Formula, Symmetry, Functional, Result
K3NbS4, #62, ML-r2SCAN and r2SCAN+rVV10, ε_∞ 3.8
Ba2GaTaO6, #225, ML-HSE, ε_∞ 4.3
Cr3Sn3Se4S11, #148, ML-r2SCAN and r2SCAN+rVV10, ε_∞ 9
HfW2O6, #81, ML-r2SCAN+U and HSE06, ε_∞ 7.0
ScIn(PO4)2, #119, ML-r²SCAN, ε_∞ 3.4
LiLaW2Se4O4, #2, ML-r2SCANh, ε_∞ 6.6
KBiMgSe3, P21/m, ML-HSE, ε_∞ 6.4
GdY3Sc4O12, #6, ML-HSE, ε_∞ 4.1
grossite CaAl4O7, -, ML-r²SCAN, r2SCAN-calculated ε_inf 2.7
Sr2MnAsO6, I4/m, ML-HSE, ε_∞ 4.5
VMo2S4, #12, ML-r²SCAN, ε_∞ 15
Sr6ZnHf(BO3)6, #148, ML-r²SCAN, ε_∞ 3.1
olivine Mn2GeO4, -, ML-r2SCANh, ε_∞ 3.6
Cs4BaAu6, R-3c, ML-r²SCAN, r2SCAN-calculated ε_inf 5.8
BiAcO3, #161, ML-HSE, ε_∞ 4.5
BaLiP, #194, ML-HSE, ε_∞ 7.3
GeSi8As7, #10, ML-r2SCAN and r2SCAN+rVV10, ε_∞ 9
Be3In2Te6, #5, ML-r²SCAN, r2SCAN-calculated ε_inf 8
Li6Y6Sc2Zn6S21, #137, ML-r²SCAN, ε_∞ 5.6
RbBeScO3, #11, ML-r2SCANh, ε_∞ 3.1
BaMgSnS4, Fdd2, ML-r2SCAN and r2SCAN+rVV10, ε_∞ 4.5
Bi2Si3O9, P63/m, ML-r2SCANh, ε_∞ 3.2
In4SnTe4, #217, ML-r²SCAN, r2SCAN-calculated ε_inf 10
Li2Co3NbO8, #186, ML-HSE, ε_∞ 5.1